Approximate values from a learned model for materials that may not exist (not first-principles results).

ML-r2SCAN+rVV10 run on titanium monotelluride (TiTe) in No. 225 finished: unscreened free-carrier plasma energy ħω_p = 2.7 eV